Machine-learning estimates, not calculations

According to estimated r²SCAN, interstitial Mo diffusion in 4H-SiC (3+ charge state) has a migration barrier of 2.73 eV.